Surrogate-model predictions

ML-estimated hybrid DFT (HSE06) predicts that a defect pair of a P-for-Hf substitution and a Mg-for-Hf substitution in m-hafnium dioxide (remark: shallow levels aren't counted) has a (3-/-) charge transition level above the VBM of 4.46 eV.